Values estimated by a neural network for possibly hypothetical materials.

Calculations on UGa<sub>7</sub>Pd<sub>2</sub>Rh<sub>5</sub> in P6<sub>3</sub>/mmc with ML-r²SCAN yield a shear modulus of 59 GPa. With ML-r2SCAN+rVV10, we obtain for C<sub>10</sub>H<sub>10</sub>N<sub>2</sub>S<sub>6</sub> in P-1 a shear modulus of 5.8 GPa. With ML-r2SCAN+rVV10, we obtain for HoSnTe<sub>2</sub> in R-3m a shear modulus of 18.5 GPa. Calculations on ScCu2Al5 in Immm with ML-r²SCAN yield a shear modulus of 64 GPa. Calculations on TiPd6Al in P4/mmm with ML-r²SCAN yield a shear modulus of 74 GPa. Calculations on WSeS in Pnnm with ML-r2SCAN+D4 yield a shear modulus of 36.4 GPa. With ML-r2SCAN+U, we obtain for Fe<sub>6</sub>ZnMnO<sub>8</sub> in P4/mmm a shear modulus of 61 GPa. Calculations on CeCuOS in P4/nmm with ML-r²SCAN yield a shear modulus of 42.0 GPa.